## (SiO₂)₀.₆₉₅(CaO)₀.₂₃₅(Ta₂O₅)₀.₀₇ glass
ML-r2SCAN+rVV10 results
remark: a learned potential made the glass
mass per unit volume: 3.3 g/cm^3

## amorphous Ti0.56Nb0.38Hf0.06O2.19
ML-r2SCAN+rVV10 results
remark: a learned potential made the glass
mass per unit volume: 4.5 g/cm^3